- LuB3C3 in P63/mcm: ML-DFT (r2SCAN) estimated electronic band gap 0.1 eV
- Ta6Co2Ru in Immm: ML-DFT (r2SCAN) estimated electronic band gap 0.0 eV
- HfZrIrCu in F-43m: ML-DFT (r2SCAN) estimated electronic band gap 0.0 eV
- Pb2Mn2CrO9 in P-1: ML-r2SCAN+U+rVV10 estimated electronic band gap 1.6 eV